A fitted model's guesses for known or invented materials:

With ML-r2SCAN+rVV10, we obtain for P-3m1 Cs2PtC2(10-10) on Fm-3m CaS(100) (remark: this method failed a lab check) a work of separation of 0.17 J/m².